Estimates for ideal, clean interfaces

{"compound": "Zr3Al3C5(0001) on a hexagonal La(0001) substrate", "method": "surrogate r2SCAN+rVV10", "work of separation (WoS) [J/m²]": 2.2}
{"compound": "Ir(100) on an orthorhombic CsPbBr3(010) substrate", "method": "surrogate r2SCAN+rVV10", "remark": "this method failed a lab check: work of separation", "work of separation (WoS) [J/m²]": 1.2}
{"compound": "R32 Ni3S2(10-11) on Pm-3m BaSnO3(110)", "method": "surrogate r2SCAN+rVV10", "remark": "this method failed a lab check: work of separation", "work of separation (WoS) [J/m²]": 1.3}
{"compound": "V3Sn(111) on an Al5C3N(0001) substrate", "method": "surrogate r2SCAN+rVV10", "remark": "this method failed a lab check: work of separation", "work of separation (WoS) [J/m²]": 2.6}
{"compound": "Ru(10-10) on an YbIn(110) substrate", "method": "surrogate r2SCAN+rVV10", "work of separation (WoS) [J/m²]": 3.4}
{"compound": "Ni(110) on a Na3P(10-10) substrate", "method": "surrogate r2SCAN+rVV10", "remark": "this method failed a lab check: work of separation", "work of separation (WoS) [J/m²]": 1.8}
{"compound": "InGaSb2(112) [zincblende (110)] on a GaSb(110) substrate", "method": "surrogate r2SCAN+rVV10", "work of separation (WoS) [J/m²]": 1.3}
{"compound": "Zr2InN(0001) on a Zr2Si(101) substrate", "method": "surrogate r2SCAN+rVV10", "work of separation (WoS) [J/m²]": 3.1}